Properties predicted by machine learning for materials that may not exist (not first-principles results):

According to ML-DFT (r2SCAN), Pt₅NiZn₆ [Immm] has an interband ε2 at 1 eV of 15.0.
According to ML-DFT (r2SCAN), TaNb4Zr [C2/m] has an interband ε2 at 1 eV of 30.6.
According to ML-DFT (r2SCAN), Al₁₀Zn₂GePt₄ [P3̄m1] has an interband ε2 at 1 eV of 33.7.
According to ML-r2SCAN+rVV10, ThNbS₄ [P4̄m2] has an interband ε2 at 1 eV of 1.61.
According to ML-r2SCAN+rVV10, Dy₆RhP₂S₃ [C2/m] has an interband ε2 at 1 eV of 17.6.
According to ML-DFT (r2SCAN), Ba5Pt6O18 [Im-3] has an interband ε2 at 1 eV of 3.75.
At the ML-DFT (r2SCAN) level, ScHf4Zr3N8 [R-3m] shows an interband ε2 at 1 eV of 7.8.
At the ML-DFT (r2SCAN) level, ScV₂ [Fd3̄m] shows an interband ε2 at 1 eV of 34.6.
At the ML-DFT (r2SCAN) level, Mn₃In₃AlGe₂ [P6̄2m] shows an interband ε2 at 1 eV of 51.7.
At the ML-DFT (r2SCAN) level, CaZr₃Mo₄ [P4/mmm] shows an interband ε2 at 1 eV of 39.6.
At the ML-DFT (r2SCAN) level, Sc9In3N2 [P4/mmm] shows an interband ε2 at 1 eV of 20.5.
At the ML-DFT (r2SCAN) level, La3Mg14Sc6Sn7 [P2221] shows an interband ε2 at 1 eV of 32.9.
According to ML-DFT (r2SCAN), YNi₄Zn₃ [P4/mmm] has an interband ε2 at 1 eV of 38.9.
According to ML-DFT (r2SCAN), ZrRh₆Ga₅ [Cmmm] has an interband ε2 at 1 eV of 23.4.
At the ML-DFT (r2SCAN) level, ZrSn₅V₄ [P4/mmm] shows an interband ε2 at 1 eV of 31.6.
According to ML-DFT (r2SCAN), Ca3Sm6Mg3Sc4Sn3 [P21/m] has an interband ε2 at 1 eV of 32.4.